Machine-learning estimates for possibly hypothetical materials (not calculations)

We ran ML-HSE06 on O vacancy in Ti3GeO8 in C222 (remark: further charges may be stable) and found that its transition level above valence band (+1/0) is 3.80 eV.

When Zr2Ni3 intermetallic in Fdd2 is calculated with ML-r2SCAN, the plasma frequency is 2.44 eV.